Values estimated by a neural network for known or invented materials:

| crystal | method | remark | result |
|---|---|---|---|
| Ba0.5Sr0.5ZrO3/PbSnO3 heterojunction, (001) orientation, at the in-plane lattice constant of BaSnO3 | an ML model of a dielectric-dependent hybrid + SOC | this method failed a lab check | conduction band lineup (PbSnO3 measured from Ba0.5Sr0.5ZrO3) -1.68 eV |
| β-In0.5Ga1.5O3/β-Al0.25Ga1.75O3 on β-Ga2O3(−201) | an ML model of a dielectric-dependent hybrid + SOC | this method failed a lab check | conduction band lineup (β-Al0.25Ga1.75O3 measured from β-In0.5Ga1.5O3) 0.35 eV |
| KTaO3/CaTiO3 on YInO3(001) | an ML model of a dielectric-dependent hybrid + SOC | this method failed a lab check | conduction band lineup (CaTiO3 measured from KTaO3) 0.10 eV |
| KTa0.25Nb0.75O3/CaSnO3 heterojunction, (001) orientation, at the in-plane lattice constant of Ba0.5Pb0.5TiO3 | an ML model of a dielectric-dependent hybrid + SOC | this method failed a lab check | conduction band lineup (CaSnO3 measured from KTa0.25Nb0.75O3) 1.16 eV |
| BaZr0.75Sn0.25O3/PbSnO3 heterojunction, (001) orientation, at the in-plane lattice constant of GdScO3 | an ML model of a dielectric-dependent hybrid + SOC | this method failed a lab check | conduction band lineup (PbSnO3 measured from BaZr0.75Sn0.25O3) -1.74 eV |
| La0.5Bi0.5Al0.25Sc0.75O3/Ba0.5Ca0.5Sn0.75Ti0.25O3 heterojunction, (001) orientation, at the in-plane lattice constant of NaNbO3 | an ML model of a dielectric-dependent hybrid + SOC | this method failed a lab check | conduction band lineup (Ba0.5Ca0.5Sn0.75Ti0.25O3 measured from La0.5Bi0.5Al0.25Sc0.75O3) 0.08 eV |
| KTa0.25Nb0.75O3/La0.5Y0.5Al0.25Sc0.75O3 on SrTiO3(001) | an ML model of a dielectric-dependent hybrid + SOC | this method failed a lab check | conduction band lineup (La0.5Y0.5Al0.25Sc0.75O3 measured from KTa0.25Nb0.75O3) 3.45 eV |
| SrZr0.75Sn0.25O3/KTaO3 on KTaO3(001) | an ML model of a dielectric-dependent hybrid + SOC | this method failed a lab check | conduction band lineup (KTaO3 measured from SrZr0.75Sn0.25O3) -2.31 eV |
| Y0.5Bi0.5GaO3/LaGaO3 heterojunction, (001) orientation, at the in-plane lattice constant of AgTa0.75V0.25O3 | an ML model of a dielectric-dependent hybrid + SOC | this method failed a lab check | conduction band lineup (LaGaO3 measured from Y0.5Bi0.5GaO3) 0.51 eV |
| SrZrO3/SrSnO3 heterojunction, (001) orientation, at the in-plane lattice constant of Ba0.5Sr0.5HfO3 | an ML model of a dielectric-dependent hybrid + SOC | this method failed a lab check | conduction band lineup (SrSnO3 measured from SrZrO3) -2.02 eV |
| NaNbO3/PbHf0.25Ti0.75O3 heterojunction, (001) orientation, at the in-plane lattice constant of Sr0.5Pb0.5SnO3 | an ML model of a dielectric-dependent hybrid + SOC | this method failed a lab check | conduction band lineup (PbHf0.25Ti0.75O3 measured from NaNbO3) 0.20 eV |
| β-Al0.25In0.25Ga1.5O3/β-Al0.5Ga1.5O3 on β-AlIn0.5Ga0.5O3(010) | an ML model of a dielectric-dependent hybrid + SOC | this method failed a lab check | conduction band lineup (β-Al0.5Ga1.5O3 measured from β-Al0.25In0.25Ga1.5O3) 0.44 eV |